{"compound": "C10H14Cl6N4Sn", "space_group": "P-1", "method": "ML-HSE06 hybrid DFT", "high-frequency dielectric constant": 2.86}
{"compound": "AlCoNiO4", "space_group": "Imma", "method": "ML-HSE06 hybrid DFT", "high-frequency dielectric constant": 4.39}
{"compound": "KHgS3C3N3", "space_group": "P21/m", "method": "ML-r2SCAN meta-GGA", "high-frequency dielectric constant ε∞ (r2SCAN)": 3.36}
{"compound": "BaH2TeO2F4", "space_group": "Pmn21", "method": "ML-r2SCAN meta-GGA", "high-frequency dielectric constant": 2.69}
{"compound": "Ag2SrGeS4", "space_group": "I222", "method": "ML-HSE06 hybrid DFT", "high-frequency dielectric constant": 5.70}
{"compound": "Zr6Li6HF18", "space_group": "P1", "method": "ML-HSE06 hybrid DFT", "high-frequency dielectric constant": 3.13}
{"compound": "Ba3Mo2O9", "space_group": "R-3c", "method": "ML-HSE06, on the structure from r²SCAN", "ion-clamped dielectric constant from the HSE06 hybrid functional": 3.88}
{"compound": "Ag7Te2Br3", "space_group": "Cmc21", "method": "ML-HSE06 hybrid DFT", "high-frequency dielectric constant": 6.47}
{"compound": "HfCu3Cs2F12", "space_group": "R-3m", "method": "ML-HSE06 hybrid DFT", "high-frequency dielectric constant": 2.23}
{"compound": "Al4InZnAs5Te", "space_group": "Pmc21", "method": "ML-HSE06 hybrid DFT", "high-frequency dielectric constant": 8.5}
{"compound": "CaMgSi2P4", "space_group": "I-4", "method": "ML-r2SCAN meta-GGA", "high-frequency dielectric constant": 8.3}
{"compound": "TaTl3Te4", "space_group": "I-43m", "method": "ML-HSE06 hybrid DFT", "high-frequency dielectric constant": 9.0}
{"compound": "Na2RbP3O6F6", "space_group": "C2/c", "method": "ML-PBE0", "high-frequency dielectric constant": 1.90}
{"compound": "Ba2Cu2ZrS5", "space_group": "C2/m", "method": "ML-r²SCAN and HSE06", "high-frequency dielectric constant": 6.76}
{"compound": "Ga6Mg5Ge3AsP13", "space_group": "I-42m", "method": "ML-HSE06 hybrid DFT", "high-frequency dielectric constant": 8.5}
{"compound": "ordered Mg0.5Hg0.5GeP2", "space_group": "I-4", "method": "ML-r²SCANh", "high-frequency dielectric constant": 10.0}